ML-r2SCAN+rVV10 gives Ge4As2Te7(0001) grown on zinc gallate (100) (remark: this method failed a lab check) a work of separation W_sep of 0.59 J/m². an ML model of the study of adsorption in HSE06+D4 (starting from r2SCAN's structures) predicts that the (001) surface of OsCd3In8Sn4As16 (I-4m2) has an energy of adsorption of sulfur from D4-corrected HSE06 of -0.51 eV. an ML model of the study of adsorption in HSE06+D4 (starting from r2SCAN's structures) gives the (100) surface of Au3P (I4132) an energy of adsorption of sulfur from D4-corrected HSE06 of -0.67 eV. ML-r2SCAN predicts that the (011) SnAuSm surface (Cmcm) has a work function of 3.75 eV. an ML model of a dielectric-dependent hybrid with spin–orbit coupling gives the SrZrxSn1−xO3 (x = 0.75)/potassium niobate heterojunction grown on LaInO3(001) (remark: this method failed a lab check) an electron barrier from SrZr0.75Sn0.25O3 into KNbO3 of -2.85 eV. ML-RPBE predicts that the (11-20) Y5Si4Ni15B6 surface (R-3m) has a DFT (RPBE) adsorption energy for H* of -0.76 eV. ML-r2SCAN gives Ta3Sr in contact with a-SiO2 (remark: a learned potential made the glass; this method failed a lab check) an effective work function of the metal on the dielectric of 2.92 eV. an ML model of a learned potential gives amorphous Si45Sc44Y6Al5 oxide a ρ of 3.12 g/cm³.